These calculated values have been blurred a little, so none is exact.

With the approximate HSE06 functional, the metastable (−1/−2) defect level below the bottom of the conduction band for the Y(Hf)–Sr(Hf) pair in monoclinic HfO2 (remark: the host may rearrange around Sr_Hf–Y_Hf(-1)) works out to about 3.8 eV.
[approximate r2SCAN] The solute–vacancy pair binding energy (negative = repulsive) for diffusion of Al-site Cr via Al vacancies in Al (remark: The lowest form has the vacancy as far from the guest as the definition allows, so they may repel, and be kept together only by the definition) is about 0.10 eV.
We report the approximate r²SCAN+rVV10 with HSE06 band edges n-type Schottky barrier for the P6422 TaSi2(0001)/R-3 MgPSe3(0001) interface (remark: this method failed a lab check: a barrier's change between two metals on one substrate) as 0.8 eV.
Within approximate r2SCAN, the interface segregation energy E_seg with respect to bulk Ge for P in place of Ge or Si at the interface of Ge on Si(110) (0.8×10¹⁴ per cm²) comes to about 0.01 eV.
With exchange and correlation described by approximate HSE06, the association energy (positive if bound) for neutral pair from neutral constituents for interstitial H next to interstitial N in diamond cubic Si (Fd-3m) is about 3.0 eV.
Approximate HSE06 puts the partition energy ΔE (in Ge − in Si0.25Ge0.75) for substitutional N on Ge or Si sites at the Ge/Si0.25Ge0.75(001) interface (2D concentration of 1.59×10¹⁴ atoms per cm²) (remark: another sort of site lies lower; the alloy is an ordered stand-in) at about 0.14 eV.
Entry for diffusion of Ta-site Ag via Ta vacancies in bcc Ta: approximate r2SCAN diffusion activation energy = about 3.85 eV.
The approximate r²SCAN+rVV10 result for the work per unit area to separate the interface into two free surfaces of the Pa-3 CuS2(100)/P4/mbm RbAlF4(001) interface (remark: this method failed a lab check: work of separation) is 0.5 J m⁻².
